Na4Re2I5Br6Cl (space group I4mm) was studied in ML-r2SCAN+rVV10, where its electron effective mass along [001] equals 4.2 m0.
SrAgScSe3 (space group Pnma) was studied in ML-r2SCAN+rVV10, where its electron effective mass along [001] equals 2.20 m0.
Within ML-r2SCAN+U, BaSrCu2S4O12 (space group P2) is found to have an electron effective mass along [001] of 10.6 m0.
K4Li6Cd5Ge5S20 (space group P222) was studied in ML-r²SCAN, where its electron effective mass along [001] equals 0.42 m0.
Within ML-r²SCAN, Ca2In2S5 (space group P-3m1) is found to have an electron effective mass along [001] of 0.33 m0.
SrPtBr6 (space group R-3m) was studied in ML-r2SCAN+rVV10, where its electron effective mass along [001] equals 0.57 m0.
Within ML-r²SCAN, Na6TiBe4Te3O12 (space group P-1) is found to have an electron effective mass along [001] of 1.56 m0.
BiMn2O5 (space group Pbam) was studied in ML-r2SCAN+U, where its electron effective mass along [001] equals 2.07 m0.
Within ML-r²SCAN, lead tetragermanate (PbGe4O9) (space group P321) is found to have an electron effective mass along [001] of 0.50 m0.
CdEuH2Cl2 (space group P4mm) was studied in ML-r²SCAN, where its electron effective mass along [001] equals 0.58 m0.
potassium tetrabromoaluminate (KAlBr4) (space group I-4) was studied in ML-r2SCAN+rVV10, where its electron effective mass along [001] equals 0.41 m0.
Within ML-r2SCAN+rVV10, BaMoS4 (space group I41/a) is found to have an electron effective mass along [001] of 2.33 m0.
SrCaPu2I12 (space group P-3) was studied in ML-r2SCAN+rVV10, where its electron effective mass along [001] equals 17.7 m0.
AcBiOS2 (space group P4/nmm) was studied in ML-r2SCAN+rVV10, where its electron effective mass along [001] equals 21.5 m0.
Within ML-r2SCAN+U, PdZrO4 (space group I41md) is found to have an electron effective mass along [001] of 1.31 m0.
Hg3ZrO2F6 (space group R-3m) was studied in ML-r2SCAN+rVV10, where its electron effective mass along [001] equals 0.58 m0.
Li5SmMo4O16 (space group I41/a) was studied in ML-r²SCAN, where its electron effective mass along [001] equals 6.9 m0.
Within ML-r2SCAN+rVV10, CsRbPdO2 (space group Imm2) is found to have an electron effective mass along [001] of 7.1 m0.
francium peroxide (Fr2O2) (space group Immm) was studied in ML-r²SCAN, where its electron effective mass along [001] equals 0.50 m0.
Within ML-r2SCAN+rVV10, Cs14Tl8Ag3Br25 (space group P1) is found to have an electron effective mass along [001] of 0.98 m0.
Within ML-r2SCAN+U, Mn3Cr3Sb2Ru2O20 (space group Pc) is found to have an electron effective mass along [001] of 5.0 m0.
SrPdO3 (space group P63mc) was studied in ML-r²SCAN, where its electron effective mass along [001] equals 1.19 m0.
Cs2LiRhI6 (space group P-3m1) was studied in ML-r2SCAN+rVV10, where its electron effective mass along [001] equals 2.50 m0.
Within ML-r²SCAN, barium metatantalate (BaTa2O6) (space group P-31m) is found to have an electron effective mass along [001] of 7.2 m0.